Machine-learning estimates, not calculations

crystal & space group & case & method & remark & result \\
\hline
monoclinic HfO2 & P21/c & vacancy of Hf next to interstitial O & ML-hybrid DFT (HSE06) & shallow levels aren't counted & transition level below conduction band (-4/-6) 2.27 eV \\
4H-SiC & - & complex of the Na interstitial and a Si-site vacancy & surrogate hybrid DFT (HSE06) & - & binding energy (positive if they attract) (v_Si(-1) + Na_i(+1) → v_Si–Na_i(0)) 1.84 eV \\